# Machine-learning estimates for possibly hypothetical materials (not simulated directly)

ML-r2SCAN+rVV10 with HSE06 band edges predicts that In(101) on LiCl(001) (rock salt structure) has a Schottky barrier height for electrons of 3.6 eV. ML-r2SCAN+rVV10 with HSE06 band edges predicts that the LaPO4(001)/Ni(001) interface has a Schottky barrier height for electrons of 3.2 eV.